| formula | space group | case | functional | remark | result |
|---|---|---|---|---|---|
| Fr2NaErF6 | P-1 | - | ML-r2SCAN, quasi-harmonic to first order | - | mean linear thermal expansion at 300 K by r2SCAN 26.6 10⁻⁶/K |
| K3CrCl6 | P-31c | - | ML-DFT-HSE06 | - | electronic permittivity 2.55 |
| tetragonal Y$_2$PdPt$_4$Ge$_3$ | No. 81 | - | ML-DFT-r2SCAN | - | bulk modulus 147 GPa |
| Na8OS3 | I4/mmm | - | ML-DFT-r2SCAN | - | electronic permittivity 3.21 |
| 66.7SiO$_2$–33.3Al$_2$O$_3$ glass (mol%) | - | - | ML-r2SCAN+rVV10 | a learned potential made the glass | Young's modulus 92 GPa |
| cubic BeCuAs$_4$ | No. 204 | - | ML-r2SCAN+rVV10 | - | shear modulus 34.7 GPa |
| orthorhombic BeAl$_2$Te$_4$ | No. 38 | carriers: both | ML-HSE06 with spin-orbit coupling where it matters, averaged at 300 K | - | mean hole mass in HSE06 0.53 mₑ |
| Al$_3$Sc(111) bonded to B-type pentoxide-type Ta$_2$O$_5$(110) | - | - | ML-r2SCAN+rVV10 | this method failed a lab check | work of separation 1.23 J/m² |
| tetragonal La$_5$Fe$_8$Ge$_3$C$_2$ | No. 139 | - | ML-r2SCAN, from the Fermi surface | - | mean plasma frequency 1.39 eV |
| orthorhombic Ba$_3$Sc$_2$IrO$_9$ | No. 71 | - | ML-DFT-r2SCAN | - | shear modulus 83 GPa |
| CaPb3 on InAlAs2(001) | - | - | ML-r2SCAN with HSE06 band edges | this method failed a lab check | electron barrier 0.35 eV |
| TaB/4H-SiC(0001) metal-semiconductor junction | - | - | ML-r2SCAN with HSE06 band edges | this method failed a lab check | electron barrier 1.34 eV |
| (010)-oriented monoclinic Rb$_3$TiO(CO$_3$)(O$_2$)$_2$ surface | No. 8 | from the bulk band edges | ML-DFT-HSE06 | - | ionization energy 5.31 eV |
| trigonal CuSn$_2$PdF$_8$ | No. 152 | - | ML-DFT-r2SCAN | - | static dielectric constant 18.5 |
| triclinic CuH$_3$C$_5$O$_3$Mo | No. 2 | migration of the Cu vacancy, ion charge: 1, path: the easiest | ML-r2SCAN on a learned potential's paths | - | migration barrier 1.11 eV |
| CuTa2Nb2W12Tc2 | C2/m | neutral Cu vacancy, Cu-rich | ML-DFT-r2SCAN | - | formation energy 2.02 eV |